ML estimates for real and hypothetical materials.

We ran ML-r2SCAN meta-GGA on Ba as a dilute alloying solute in bcc vanadium and found that its heat of solution from its element is 5.44 eV.
When amorphous Y41Al38Si21 oxide is calculated with ML-HSE06 hybrid DFT (remark: a learned potential made the glass), the estimated gap with tail states is 5.45 eV.
We ran ML-r2SCAN+rVV10 on the (010) surface of C11H14N2O6S (P21) and found that its ionization potential is 5.78 eV.
When the (10-11) surface of Y3CBiN (P-3m1) is calculated with ML-r2SCAN meta-GGA, the surface energy is 1.03 J/m².
When (H3O)2SO4·6H2O (Cc) is calculated with ML-r2SCAN+rVV10, the mean electron mass is 0.55 electron masses.
When Zn as a dilute alloying solute in face-centered cubic rhodium is calculated with ML-r2SCAN meta-GGA, the heat of solution from its element is -0.59 eV.
When the (021) surface of Li<sub>4</sub>Tm<sub>2</sub>AlSiRu<sub>2</sub> (Cmcm) is calculated with ML-r2SCAN meta-GGA, the surface energy is 0.96 J/m².
We ran ML-RPBE on the (11-20) surface of LaNb<sub>6</sub>Se<sub>8</sub> (R-3) and found that its adsorption energy of O by RPBE is -1.23 eV.
When Ca<sub>12</sub>Al<sub>14</sub>O<sub>33</sub> (C12A7) (P1) is calculated with ML-r2SCAN meta-GGA, the energy of formation is -3.29 eV per atom.
We ran ML-r2SCAN+rVV10 with HSE06 band edges on Mn on Na's site in Na2CeMnSe4 (R-3) (remark: further charges may be stable) and found that its transition level above valence band (0/-1) is 1.47 eV.
When 37.7Ta<sub>2</sub>O<sub>5</sub>–46.2SiO<sub>2</sub>–16.2Y<sub>2</sub>O<sub>3</sub> glass (mol%) is calculated with an ML model of a learned potential, the density is 5.44 g/cm³.
We ran ML-r2SCAN meta-GGA on the (110) surface of Ni<sub>7</sub>Al (Fm-3m) and found that its work function is 4.46 eV.
We ran ML-r2SCAN meta-GGA on SrZn<sub>5</sub> (P6/mmm) and found that its resistivity at 300 K is 16.2 μΩ cm.
When the (010) surface of ZnSiO<sub>2</sub> (Ima2) is calculated with ML-r2SCAN+rVV10, the ionization potential is 5.29 eV.
We ran ML-r2SCAN+rVV10 on Fm-3m Ar(100) on Fm-3m HfO2(111) (remark: this method failed a lab check) and found that its work of separation is 0.14 J/m².
When Ge<sub>23</sub>As<sub>16</sub>Al<sub>61</sub> glass is calculated with ML-r2SCAN meta-GGA (remark: a learned potential made the glass), the static dielectric constant is 15.6.